{"compound": "GeLi₅Nb₅O₂₅Ti₄", "space_group": "P2₁/m", "method": "ML-r2SCAN", "clamped-ion dielectric permittivity ε(∞)": 4.83}
{"compound": "Al₃LiSb₂Si", "space_group": "P3m1", "method": "ML-r2SCAN", "optical dielectric constant calculated with r2SCAN": 11.5}